# Output of a DFT surrogate for real and hypothetical materials

rhombohedral CsPa₃N₄ (No. 166) | ML-r²SCAN+rVV10 | estimated band gap: 0.00 eV
monoclinic Tl₅S₂ (No. 15), (100) surface | ML-RPBE | adsorption energy of H by RPBE: 0.58 eV
tetragonal Sr₄MnF₁₀ (No. 87) | ML-r²SCAN+U | hole mass: 17.9 m_e
melt-quenched amorphous Se₀.₅₂As₀.₂₉Ga₀.₁₁Sb₀.₀₈ | ML-r²SCAN+D3 (remark: a learned potential made the glass) | estimated gap without tail states: 1.58 eV
Cu(110) (Fm-3m) on a CdAs₂O₆(10-10) (P-31m) substrate | ML-r²SCAN+rVV10 with HSE06 band edges (remark: this method failed a lab check) | electron barrier: 0.39 eV
KVN2 (Pbca), (010) surface | ML-DFT (r2SCAN) | surface energy: 0.82 J/m2
R-3m GeSb2Te4(0001) on P4/nmm SnO(001) | ML-r²SCAN+rVV10 (remark: this method failed a lab check) | work of separation: 0.28 J/m²
InGaAs₂(112) (P-4m2) [zincblende (110)] on top of TiS₃(001) (P2₁/m), fit 2 | ML-r²SCAN+rVV10 with HSE06 band edges | valence offset (film less substrate): 0.72 eV